Machine-learning estimates, not calculations

Q: What does ML-predicted HSE06 give for a single Na atom replacing C as a nearest neighbour of C at an interstitial site in C [Fd-3m]?
A: The reaction energy gain for Na_C(+1) + C_i(0) → Na_C–C_i(+1) is 6.57 eV.

Task: estimate the ML-predicted HSE06 result for the Ca_Ga-Sn_Ga complex in β-Ga2O3.
Answer: charge-neutral pair binding energy 3.84 eV

Task: estimate the estimated HSE06 result for lutetium in place of one hafnium atom paired with an yttrium atom occupying a hafnium site in HfO2 [Pca21].
Answer: binding energy (attraction positive) for Lu_Hf(+1) + Y_Hf(+1) → Lu_Hf–Y_Hf(+2) 0.7 eV

Q: What does surrogate HSE06 give for C replacing a Sr atom paired with Si on the Ti site in tetragonal SrTiO3 [I4/mcm]?
A: The binding energy (attraction positive) for C_Sr(+2) + Si_Ti(0) → C_Sr–Si_Ti(+2) is 0.33 eV.

Q: What does estimated HSE06 give for a complex of a C_O substitution and a F_i interstitial in rock-salt MgO?
A: The binding energy with the Fermi level at the conduction band's bottom is -0.39 eV.

Q: What does ML-predicted HSE06 give for the Ti_B-V_As pair in cubic BAs?
A: The complex binding energy, Ti_B(0) + v_As(-1) → Ti_B–v_As(-1) is 2.52 eV.

Q: What does ML-HSE06 give for a V_Ga vacancy next to a Na atom at an interstitial site in CuAu-type InGaAs2 (an ordered alloy)?
A: The energy lowering upon pairing, v_Ga(-3) + Na_i(+1) → v_Ga–Na_i(-2) is 1.43 eV.

Task: estimate the ML-HSE06 result for a complex of indium on the calcium site and sulfur in place of one fluorine atom in fluorite CaF2.
Answer: defect-pair binding energy for In_Ca(+1) + S_F(0) → In_Ca–S_F(+1) 0.87 eV

Task: estimate the ML-HSE06 result for a complex of phosphorus in place of one indium atom and zinc in place of one indium atom in bixbyite In2O3.
Answer: charge-conserving binding energy for P_In(+2) + Zn_In(0) → P_In–Zn_In(+2) 0.8 eV

Task: estimate the estimated HSE06 result for the C_Sn-Li_i pair in rutile SnO2.
Answer: Fermi-level-dependent binding energy at mid-gap 0.88 eV

Q: What does surrogate HSE06 give for yttrium on the gallium site next to an extra, interstitial nickel atom in wurtzite GaN?
A: The Fermi-level-dependent binding energy at the valence band's top is 0.21 eV.

Q: What does ML-HSE06 give for the As_Si-Li_i complex in silicon?
A: The binding energy (positive if they attract) (As_Si(+1) + Li_i(+1) + 2 e⁻ → As_Si–Li_i(0)) is 0.04 eV.

Task: estimate the ML-predicted HSE06 result for the As_Ge-C_Ge complex in rutile GeO2.
Answer: binding energy (positive if they attract) (As_Ge(-1) + C_Ge(0) → As_Ge–C_Ge(-1)) 0.94 eV

Q: What does ML-estimated HSE06 give for Li on Al's site next to Re on Al's site in wurtzite AlN [P63mc]?
A: The fixed-charge binding energy (q = -1) is 1.34 eV.

Task: estimate the ML-predicted HSE06 result for N on O's site next to interstitial Na in hexagonal La2O3.
Answer: binding energy (attraction positive) for N_O(-1) + Na_i(-1) → N_O–Na_i(-2) 0.14 eV

Task: estimate the ML-estimated HSE06 result for Sb substituting for Y paired with an O vacancy in bixbyite Y2O3.
Answer: binding energy associated with Sb_Y(0) + v_O(+2) → Sb_Y–v_O(+2) 1 eV

Q: What does ML-predicted HSE06 give for the Sn_Ga-Y_In complex in InGaZnO4 [P2/m] (an ordered alloy)?
A: The energy released by the reaction Sn_Ga(+1) + Y_In(0) → Sn_Ga–Y_In(+1) is 0.03 eV.

Q: What does ML-predicted HSE06 give for the Ga_Hf-K_i complex in HfZrO4 [Pc] (an ordered alloy)?
A: The binding energy associated with Ga_Hf(0) + K_i(+1) → Ga_Hf–K_i(+1) is 0.52 eV.

Task: estimate the estimated HSE06 result for the Ca_Ga-Ca_Ga complex in zinc-blende GaAs.
Answer: energy released by the reaction Ca_Ga(-1) + Ca_Ga(-1) + h⁺ → Ca_Ga–Ca_Ga(-1) -0.1 eV

Task: estimate the ML-predicted HSE06 result for Sn on the Si site next to a missing O atom in alpha-quartz SiO2.
Answer: binding energy (positive if they attract) (between neutral defects) 1.89 eV

Q: What does ML-predicted HSE06 give for aluminum in place of one zinc atom next to a C_O substitution in wurtzite ZnO [P63mc]?
A: The binding energy (Fermi level at the valence band's top) is -1.78 eV.

Q: What does estimated HSE06 give for the Be_Si-Sn_Si complex in 4H-SiC [P63mc]?
A: The binding energy (Fermi level at the valence band's top) is 0.22 eV.

Task: estimate the surrogate HSE06 result for La on Sc's site next to interstitial C in bixbyite Sc2O3.
Answer: neutral binding energy 0.42 eV

Task: estimate the ML-predicted HSE06 result for Mo on Zn's site next to Zn on Se's site in zinc-blende ZnSe.
Answer: defect-pair binding energy for Mo_Zn(0) + Zn_Se(-1) → Mo_Zn–Zn_Se(-1) 1.51 eV